ML-DFT (r2SCAN) gives ScTiRh2SbTe (P-4m2) a conduction-band polaron mass of 1.28 mₑ.